# ML estimates for possibly hypothetical materials

We ran ML-r²SCAN on Sn4P3 [R-3m] and found that its imaginary permittivity ε″ at 633 nm is 49.1.
When Cs2NaSbBr6 [Fm-3m] is calculated with ML-r2SCAN+rVV10, the me* (DOS) is 1.10 mₑ.
We ran ML-r²SCAN on BaY2TiO6 [Pnma] and found that its calculated density is 5.32 g/cc.
When Sc2Zn2In3Ni3 [P6/mmm] is calculated with ML-r²SCAN, the energy change from FM to the most stable non-FM ordering is 0 meV per magnetic atom.
When CdBi [P63/mmc] is calculated with ML-r2SCAN+rVV10, the predicted band gap with SOC is 0.00 eV.
We ran ML-r2SCAN shifted to the HSE06 gap on K2SrCr2Ni16O22 [Pna21] and found that its threshold energy for direct absorption of 10 per micrometer is 2.70 eV.
When Ca3Ag2At6Pd [Pnnm] is calculated with ML-r²SCAN, the electron Fröhlich coupling constant is 1.93.
When Sr2Ta2Ge2Te3O16 [C2] is calculated with ML-GGA-PBEsol, the predicted Eg^dir is 2.68 eV.
We ran ML-r²SCAN on DyPt4Sn4 [P63/mmc] and found that its DOS(EF) is 0.304 per eV per atom.
We ran ML-r²SCAN on Ru5Au [Cmmm] and found that its luminous transmittance of a 10 nm thick film is 8.70 %.
When Co2GaCr3S8 [P31m] is calculated with ML-r2SCAN and PBEsol+U, the total infrared absorption intensity is 3555 km/mol.
When InAlWO6 [P-31c] is calculated with ML-r²SCAN, the phonon cut-off frequency ν_max is 844 cm^-1.